Calculated results with some random noise added

Q: What does approximate hybrid DFT (HSE06) give for a Li interstitial adjacent to a Sr-on-Hf substitution (Liᵢ–Sr(Hf)) in monoclinic hafnium(IV) oxide [No. 14] (remark: the host may rearrange around Sr_Hf(0))?
A: The pairing energy (neutral defects, energy cost of separating the pair) is 4.16 eV.

Task: estimate the approximate DFT (r2SCAN) result for K hopping between interstitial positions in monoclinic zirconium(IV) oxide (+1 charge state).
Answer: Em along [0 1 0] 2.43 eV

Task: estimate the approximate hybrid DFT (HSE06) result for Ca on Ga's site next to interstitial F in wurtzite GaN [P63mc] (remark: Ca_Ga–F_i(0) can rearrange into a lower defect; Ca_Ga–F_i can rearrange into a lower defect; F_i can rearrange into a lower defect).
Answer: pairing energy ((Ca(Ga)-Fᵢ)× formed from Ca(Ga)′ + Fᵢ•, energy cost of separating the pair) 0.7 eV

Task: estimate the approximate hybrid DFT (HSE06) result for B on C's site next to Be on Si's site in 4H-SiC [P63mc] (remark: B_C–Be_Si(+2) can rearrange into a lower defect; B_C–Be_Si(+2) has rearranged away from the named sites; B_C–Be_Si can rearrange into a lower defect).
Answer: ε(2+/1-) − Ev 0.87 eV